Machine-learning estimates, not calculations

Within estimated r2SCAN+rVV10, SrCaSi(001) covered by NiAl(110) (remark: this method failed a lab check: work of separation) is found to have a W_sep of 1.6 J m⁻².
GdAlO₃(110) covered by PdCoO₂(0001) was studied in estimated r2SCAN+rVV10 (remark: this method failed a lab check: work of separation), where its W_sep equals 2.3 J m⁻².
SrCaGe(101) covered by TaNi₂(112) was studied in estimated r2SCAN+rVV10 (remark: this method failed a lab check: work of separation), where its W_sep equals 2.2 J m⁻².
Within estimated r2SCAN+rVV10, P42/mnm MoO2(001) on Pnma MoGe2(101) is found to have a W_sep of 2.3 J m⁻².
Within estimated r2SCAN+rVV10, C2/m Nb2Se(001) on Pm-3m TbZn(100) is found to have a W_sep of 2.3 J m⁻².
Within estimated r2SCAN+rVV10, HgF₂(111) covered by ZrRu(100) (remark: this method failed a lab check: work of separation) is found to have a W_sep of 5 J m⁻².
Within estimated r2SCAN+rVV10, TaN(101̄0) (P6̄m2) covered by TbAs(100) is found to have a W_sep of 1.3 J m⁻².
Ta₅Si₃(110) covered by Pt₂Ge(112̄1) was studied in estimated r2SCAN+rVV10, where its W_sep equals 4.4 J m⁻².
YIr₂(111) covered by SrSn(010) was studied in estimated r2SCAN+rVV10, where its W_sep equals 2.2 J m⁻².
LaRh(010) covered by Ti₅Al₂C₃(0001) was studied in estimated r2SCAN+rVV10, where its W_sep equals 2.6 J m⁻².
Within estimated r2SCAN+rVV10, Si₂CN₄(100) covered by V₂AlC(0001) (remark: this method failed a lab check: work of separation) is found to have a W_sep of 3 J m⁻².
Within estimated r2SCAN+rVV10, Fm-3m HfC(100) on Cmce Ga(111) is found to have a W_sep of 1.9 J m⁻².
Cmcm Y3Ge4(001) on Pnna GeAsSe(001) was studied in estimated r2SCAN+rVV10 (remark: this method failed a lab check: work of separation), where its W_sep equals 0.8 J m⁻².
Within estimated r2SCAN+rVV10, Pd(111) covered by V(110) is found to have a W_sep of 5.9 J m⁻².
MgSc₂S₄(100) covered by HfMo₂(100) was studied in estimated r2SCAN+rVV10 (remark: this method failed a lab check: work of separation), where its W_sep equals 2.9 J m⁻².
Ni(001) on top of fluorite-structured ThO₂(110) was studied in estimated r2SCAN+rVV10 (remark: this method failed a lab check: a work of adhesion's change between two substrates), where its W_sep equals 1.5 J m⁻².
P4/mmm MnIr(110) on P63/mmc MoTe2(0001) was studied in estimated r2SCAN+rVV10 (remark: this method failed a lab check: work of separation), where its W_sep equals 1.3 J m⁻².
Within estimated r2SCAN+rVV10, LaCd(110) covered by ScGe(010) is found to have a W_sep of 1.8 J m⁻².
Cmcm NbB(001) on I4/mmm WSi2(101) was studied in estimated r2SCAN+rVV10, where its W_sep equals 5.5 J m⁻².
Within estimated r2SCAN+rVV10, GaS(0001) covered by RbYS₂(112̄0) is found to have a W_sep of 0.3 J m⁻².
Within estimated r2SCAN+rVV10, B₆P(101̄1) covered by BaZrO₃(110) is found to have a W_sep of 2.5 J m⁻².
Im-3m K(110) on P-3m1 CaMg2As2(0001) was studied in estimated r2SCAN+rVV10 (remark: this method failed a lab check: work of separation), where its W_sep equals 0.3 J m⁻².
I4/mcm Mo5Si3(100) on P4/nmm HfSiS(001) was studied in estimated r2SCAN+rVV10, where its W_sep equals 2 J m⁻².
In(101) on top of δ-MoN-structured MoN(101̄1) was studied in estimated r2SCAN+rVV10 (remark: this method has passed no lab check, and failed one on pairs that react), where its W_sep equals 2.1 J m⁻².
Within estimated r2SCAN+rVV10, NaYS₂(101̄4) covered by Nb₄AlC₃(0001) (remark: this method failed a lab check: work of separation) is found to have a W_sep of 1.4 J m⁻².
PbClF(001) covered by LaOS(111) was studied in estimated r2SCAN+rVV10, where its W_sep equals 0.4 J m⁻².
Fm-3m LaH2(110) on Cmcm ZrSi2(021) was studied in estimated r2SCAN+rVV10, where its W_sep equals 1.6 J m⁻².
hexagonal ZnS(0001)B covered by bcc W(110) was studied in estimated r2SCAN+rVV10 (remark: this method failed a lab check: work of separation), where its W_sep equals 2.1 J m⁻².
Cu(001) on top of wurtzite-structured GaN(101̄0) was studied in estimated r2SCAN+rVV10 (remark: this method failed its lab check), where its W_sep equals 2.1 J m⁻².
Within estimated r2SCAN+rVV10, Fm-3m Na2Se(111) on R-3 NaBiO3(0001) is found to have a W_sep of 0.7 J m⁻².
Within estimated r2SCAN+rVV10, Fm-3m ScB12(110) on Fm-3m CoSi2(110) is found to have a W_sep of 4 J m⁻².
Within estimated r2SCAN+rVV10, P63/mmc Ti(0001) on Im-3m Ta(100) is found to have a W_sep of 4.4 J m⁻².